* TiO2(112) [I41/amd]/orthorhombic PbBr2(100): ML-r²SCAN+rVV10 (remark: this method failed a lab check) work of separation 0.41 J/m²
* cubic Al(110)/tetragonal V3S(110): ML-r²SCAN+rVV10 (remark: this method failed a lab check) work of separation 2.68 J/m²
* orthorhombic Ba2In2O5(100)/cubic SiGe(110): ML-r²SCAN+rVV10 (remark: this method failed a lab check) work of separation 2.92 J/m²
* tetragonal CuPN2(101)/rhombohedral NaLuS2(10-14), coincidence cell 2: ML-r²SCAN+rVV10 (remark: this method failed a lab check) work of separation 1.25 J/m²